Estimates for ideal, clean interfaces

Formula, Functional, Remark, Work of separation [J/m²]
Ba₂ZnSb₂ (010) [Ibam] with a TaN (100) [Fm3̄m] overlayer, ML-estimated r²SCAN+rVV10, this method failed a lab check: work of separation, 1.02
AlGaAs₂ (100) [P4̄m2] [zincblende (110)] with a LaCuOS (102) [P4/nmm] overlayer, ML-estimated r²SCAN+rVV10, -, 1.11
YGe (010) [Cmcm] with a CoB (110) [Pnma] overlayer, ML-estimated r²SCAN+rVV10, -, 3.28
CdS (111)A [F4̄3m] with a BaS₃ (100) [P4̄2₁m] overlayer, ML-estimated r²SCAN+rVV10, -, 0.84
I4/mmm VNi3(112) on Fm-3m Na2Se(111), ML-estimated r²SCAN+rVV10, this method failed a lab check: work of separation, 0.87
YB₆ (110) [Pm3̄m] with a HoHg (110) [Pm3̄m] overlayer, ML-estimated r²SCAN+rVV10, -, 2.64
LaRh₂ (100) [Fd3̄m] with a SrGa₄ (112) [I4/mmm] overlayer, ML-estimated r²SCAN+rVV10, -, 2.58
NaAlF₄ (010) [Cmcm] with a CaMg₂As₂ (0001) [P3̄m1] overlayer, ML-estimated r²SCAN+rVV10, -, 0.56
RuAs₂ (101) [Pnnm] with a CdSnAs₂ (100) [I4̄2d] overlayer, ML-estimated r²SCAN+rVV10, -, 1.4
R-3m Y2C(0001) on P-3m1 SnS2(0001), ML-estimated r²SCAN+rVV10, this method failed a lab check: work of separation, 3.52
MoP (0001) [P6̄m2] with a RuB₂ (110) [Pmmn] overlayer, ML-estimated r²SCAN+rVV10, -, 5.28
P-3m1 ZrS2(0001) on R-3m YOF(0001), ML-estimated r²SCAN+rVV10, -, 0.38
I4/mmm NbGa3(101) on P21/m Ir4Si5(100), ML-estimated r²SCAN+rVV10, -, 3.02
LaSeF (101̄0) [P6₃/mmc] with an OsP₂ (101) [Pnnm] overlayer, ML-estimated r²SCAN+rVV10, -, 0.64
Ba₃Nb₂O₈ (0001) [R3̄m] with a GeF₂ (101) [P2₁2₁2₁] overlayer, ML-estimated r²SCAN+rVV10, -, 0.79
CaMoO₄ (112) [I4₁/a] with a Sb (0001) [R3̄m] overlayer, ML-estimated r²SCAN+rVV10, this method failed a lab check: work of separation, 0.35
Ni₃Sn₄ (001) [C2/m] with a BaNbO₃ (100) [Pm3̄m] overlayer, ML-estimated r²SCAN+rVV10, -, 1.58
Pbcn W2C(010) on Fddd RuAl2(001), ML-estimated r²SCAN+rVV10, this method failed a lab check: work of separation, 4.13
P6422 TaSi2(0001) on Pnma Fe3C(110), ML-estimated r²SCAN+rVV10, -, 4.62
Ni (111) [Fm3̄m] with a ScGe (111) [Cmcm] overlayer, ML-estimated r²SCAN+rVV10, -, 3.26
TaON (100) [P2₁/c] with an YTaO₄ (001) [P2/c] overlayer, ML-estimated r²SCAN+rVV10, -, 2.65
InBr (010) [Cmcm] with an Ir₃Ge₇ (100) [Im3̄m] overlayer, ML-estimated r²SCAN+rVV10, this method failed a lab check: work of separation, 0.77
Fm-3m NdSe(100) on Fm-3m Al(100), ML-estimated r²SCAN+rVV10, -, 1.32
WSi₂ (001) [I4/mmm] with a SrSn (001) [Cmcm] overlayer, ML-estimated r²SCAN+rVV10, -, 1.59